ZnRb2GeTe4 [I-4]; ML-r²SCAN; electronic permittivity by r2SCAN 6.2